CoPt(001) on Lu2Si2O7(110) was studied in ML-r²SCAN+rVV10 with HSE06 band edges (remark: this method failed a lab check), where its ΦBn equals 2.03 eV.
Within ML-r²SCAN+rVV10 with HSE06 band edges, ScPt(110) on CaAl4O7(110), fit 2 (remark: this method failed a lab check) is found to have a ΦBn of 1.54 eV.
Within ML-r²SCAN+rVV10 with HSE06 band edges, TaS2(0001) on AlGaN2(010) [wurtzite (10-10)] (remark: this method failed a lab check) is found to have a ΦBn of 2.96 eV.
P4/mmm NbRu(111) on P-3m1 AgScSe2(10-10) was studied in ML-r²SCAN+rVV10 with HSE06 band edges (remark: this method failed a lab check), where its ΦBn equals 0.58 eV.
RuO2(100) on BeSiN2(010) was studied in ML-r²SCAN+rVV10 with HSE06 band edges (remark: this method failed a lab check), where its ΦBn equals 4.53 eV.
TbZn(110) on MgSiAs2(100) was studied in ML-r²SCAN+rVV10 with HSE06 band edges (remark: this method failed a lab check; 4f levels left out), where its ΦBn equals 0.62 eV.
LaSn3(110) on Mg2V2O7(001) was studied in ML-r²SCAN+rVV10 with HSE06 band edges (remark: this method failed a lab check), where its ΦBn equals 0.36 eV.
Within ML-r²SCAN+rVV10 with HSE06 band edges, NbP(001) on AlGa3N4(010) [wurtzite (11-20)] (remark: this method failed a lab check) is found to have a ΦBn of 1.39 eV.
MoC(11-20) on InGaZnO4(11-20) was studied in ML-r²SCAN+rVV10 with HSE06 band edges (remark: this method failed a lab check), where its ΦBn equals -0.03 eV.
cubic La(111) on CaZn2As2(10-11) was studied in ML-r²SCAN+rVV10 with HSE06 band edges (remark: this method failed a lab check), where its ΦBn equals 0.54 eV.
Pnma IrSi(010) on F-43m GaN(110) was studied in ML-r²SCAN+rVV10 with HSE06 band edges (remark: this method failed a lab check), where its ΦBn equals 0.78 eV.
Within ML-r²SCAN+rVV10 with HSE06 band edges, Ag3Sn(001) on tetragonal GeO2(100) (remark: this method failed a lab check) is found to have a ΦBn of -0.20 eV.
PrH2(111) on SiB3(110) was studied in ML-r²SCAN+rVV10 with HSE06 band edges (remark: this method failed a lab check; 4f levels left out), where its ΦBn equals 0.79 eV.
Within ML-r²SCAN+rVV10 with HSE06 band edges, RhTe(10-10) on BaI2(100) (remark: this method failed a lab check) is found to have a ΦBn of 2.05 eV.
AlB2-type YSi2(11-20) on Sb2Te3(0001) was studied in ML-r²SCAN+rVV10 with HSE06 band edges (remark: this method failed a lab check), where its ΦBn equals -0.36 eV.
Within ML-r²SCAN+rVV10 with HSE06 band edges, Pd(111) on tetragonal GeO2(110) (remark: this method failed a lab check) is found to have a ΦBn of 0.63 eV.
Ni3Se2(10-11) on GeSe(100) was studied in ML-r²SCAN+rVV10 with HSE06 band edges (remark: this method failed a lab check), where its ΦBn equals 0.78 eV.
Ba2Nb5O9(001) on BaAgP(10-10), fit 2 was studied in ML-r²SCAN+rVV10 with HSE06 band edges (remark: this method failed a lab check), where its ΦBn equals 0.22 eV.
Within ML-r²SCAN+rVV10 with HSE06 band edges, Ni2Si(001) on SiO2(101) [I-42d] (remark: this method failed a lab check) is found to have a ΦBn of 3.44 eV.
HfB2(0001) on AlN(0001)A, fit 2 was studied in ML-r²SCAN+rVV10 with HSE06 band edges (remark: this method failed a lab check), where its ΦBn equals 2.73 eV.
Within ML-r²SCAN+rVV10 with HSE06 band edges, Tc(10-10) on Nb2O5(100) (remark: this method failed a lab check) is found to have a ΦBn of 0.45 eV.
C2/m NbAs2(001) on Imma NiFe2O4(100) [spinel (110)] was studied in ML-r²SCAN+rVV10 with HSE06 band edges (remark: this method failed a lab check), where its ΦBn equals 1.06 eV.
Al(100) on Gd2O3(110) was studied in ML-r²SCAN+rVV10 with HSE06 band edges (remark: this method failed a lab check; 4f levels left out), where its ΦBn equals 1.13 eV.
Sb2Te(0001) on BaB2Se6(001) was studied in ML-r²SCAN+rVV10 with HSE06 band edges (remark: this method failed a lab check), where its ΦBn equals 1.00 eV.
CoPt(001) on AlN(0001)A, fit 2 was studied in ML-r²SCAN+rVV10 with HSE06 band edges (remark: this method failed a lab check), where its ΦBn equals 3.02 eV.
Within ML-r²SCAN+rVV10 with HSE06 band edges, MoC(10-10) on LaScO3(111) (remark: this method failed a lab check) is found to have a ΦBn of 2.88 eV.
Within ML-r²SCAN+rVV10 with HSE06 band edges, TiN(100) on AlF3(01-12), fit 4 (remark: this method failed a lab check) is found to have a ΦBn of 1.78 eV.
Ni3B(001) on CaCO3(10-14) was studied in ML-r²SCAN+rVV10 with HSE06 band edges (remark: this method failed a lab check), where its ΦBn equals 3.45 eV.
Within ML-r²SCAN+rVV10 with HSE06 band edges, Bi2Ir2O7(100) on cubic C(100) (remark: this method failed a lab check) is found to have a ΦBn of 4.18 eV.
Cu(100) on Ag3PO4(100) was studied in ML-r²SCAN+rVV10 with HSE06 band edges (remark: this method failed a lab check), where its ΦBn equals 0.37 eV.
In(101) on BeS(110) was studied in ML-r²SCAN+rVV10 with HSE06 band edges (remark: this method failed a lab check), where its ΦBn equals 1.40 eV.
Within ML-r²SCAN+rVV10 with HSE06 band edges, Co2Si(001) on Nb2O5(001) (remark: this method failed a lab check) is found to have a ΦBn of 0.39 eV.